These notes report only estimates from a machine-learned model of what the named methods would give, not calculations or measurements. Some random noise has been added.

According to surrogate HSE06, the pairing energy (isolated neutral defects minus neutral pair, positive if bound) for interstitial Pt adjacent to one Si atom in place of a host Zn atom in ZnS equals 1.6 eV.
Density functional theory with surrogate HSE06 puts the neutral complex binding energy for P on the O sublattice and an interstitial F atom on neighbouring sites in β-Ga2O3 at 2.0 eV.
For the neutral-state binding energy of As substituting for P and a vacant In site in adjacent positions in the zinc-blende InP lattice, surrogate HSE06 yields 0.33 eV.
The pair binding strength (energy by which the neutral pair lies below its separate neutral constituents) for the nearest-neighbour pair of one Zr atom in place of a host Cd atom and one Bi atom in place of a host Te atom in CdTe (F-43m), according to surrogate HSE06, is 1.9 eV.
As for N on the O sublattice with the V_O defect as its nearest neighbour in BeO (remark: all defects neutral), the defect-pair binding energy with surrogate HSE06 comes out at 3.6 eV.
With the surrogate HSE06 functional, the neutral-pair binding energy (positive when the pair is more stable than its separate neutral parts) for a complex of S at an interstitial site and Zn at a site normally held by Ge at nearest-neighbour separation in quartz-type GeO2 works out to 5.1 eV.
Next is the Nb_W substitutional defect with an extra Nb atom between lattice sites as its nearest neighbour in bulk 2H-WS2, where surrogate HSE06 puts the binding energy (energy released when two neutral defects form a neutral pair) at 1.81 eV.
Surrogate HSE06 predicts the pair binding energy for Ba substituting for Mo and one Sr atom in place of a host Mo atom on neighbouring sites in monolayer MoSe2 (remark: all defects neutral) to be about 1.3 eV.
Property: defect-pair binding energy (all species neutral, positive for attraction); system: one Li atom in an interstitial position captured by a vacant W site in bulk 2H-WSe2; surrogate HSE06 value: about 2.1 eV.
